HfAlAgO4 [I-4, no. 82] by ML-r2SCAN => vibrational contribution to the free energy at 100 K 63.6 meV/atom
Ta2NiO6 [C2/c, no. 15] by ML-r2SCAN => vibrational contribution to the free energy at 100 K 68.6 meV/atom
FeBaF2 [R-3m, no. 166] by ML-r2SCAN => vibrational contribution to the free energy at 100 K 28.3 meV/atom
Ba4TiSi3Ru6O24 [P-6c2, no. 188] by ML-r2SCAN => vibrational contribution to the free energy at 100 K 71.0 meV/atom
Ac3InO6 [Cmc21] by ML-r2SCAN => vibrational contribution to the free energy at 100 K 44.1 meV/atom
InAg3 [Pm-3m, no. 221] by ML-r2SCAN => vibrational contribution to the free energy at 100 K 8.1 meV/atom
Ca2InSbTe5 [Cmc21] by ML-r2SCAN+rVV10 => vibrational contribution to the free energy at 100 K 9.6 meV/atom
Pt5F3 [Ama2, no. 40] by ML-r2SCAN => vibrational contribution to the free energy at 100 K 29.5 meV/atom